compound	theory	n-type SBH [eV]
Tl(0001) on top of WO3(001)	ML-r2SCAN+rVV10 with HSE06 band edges	0.3